Surrogate-model predictions

When cobalt in an interstitial position adjacent to substitutional tin in diamond-cubic germanium in Fd-3m is calculated with ML-HSE06, the Eb for (Sn_Ge-Co_i)[+] from Sn_Ge[0] + Co_i[+] (positive if bound) is -0.02 eV. When Cu on In's site next to interstitial F in bixbyite In2O3 in Ia-3 is calculated with surrogate HSE06, the Eb for (Cu_In-F_i)[2-] from Cu_In[-] + F_i[-] (positive if bound) is -0.09 eV.